ML estimates for materials that may not exist

TlSbO3 [P6_322], V_O
functional: ML-r²SCAN+rVV10 with HSE06 band edges
remark: further charges may be stable
transition level ε(+/0) measured from the VBM: 1.3 eV

melt-quenched amorphous As35Ga30Te29S6
functional: ML-HSE06
remark: a learned potential made the glass
estimated energy gap excluding band tails: 1.8 eV

Ba5Ti4Zr(BO3)10 [R-3]
functional: ML-HSE06
estimated energy band gap: 4.6 eV

cubic GaSb(110) deposited on cubic Cu2O(110), fit 2
functional: ML-r²SCAN+rVV10 with HSE06 band edges
VBO (GaSb relative to Cu2O): 0.9 eV

Y2P4O13 [C2221]
functional: ML-r²SCAN
CBM effective mass: 0.6 m0

Y3Al2Si2 [Immm]
functional: ML-r²SCAN
plasma energy ħω_p (r2SCAN): 3.1 eV

cubic VN(100)/cubic Cs2PtCl6(111)
functional: ML-r²SCAN+rVV10
remark: this method failed a lab check
ideal work of separation: 0.5 J/m²

melt-quenched amorphous S56Te23Ge12Ga9
functional: ML-r²SCAN+D3
remark: a learned potential made the glass
ΔE_form: -0.2 eV/atom

melt-quenched amorphous Ta2O5-SiO2-B2O3-ZrO2 (26.1 mol% Ta2O5, 14.8 mol% B2O3 and 11.3 mol% ZrO2, balance SiO2)
functional: ML-r²SCAN with HSE06's shift
remark: a learned potential made the glass; this method failed a lab check
estimated E_Tauc: 5.1 eV

NbS2 contact to single-layer Bi2Se3
functional: ML-r²SCAN+rVV10
unrelaxed work of adhesion: 0.3 J/m²

Er3Si5 on a Ga2AsSb(001) substrate
functional: ML-r²SCAN
interface energy: 0.2 J/m²

Hf2Co2Ga [R3]
functional: ML-r²SCAN, quasi-harmonic to first order
average linear CTE at 300 K (r2SCAN): 9 ppm/°C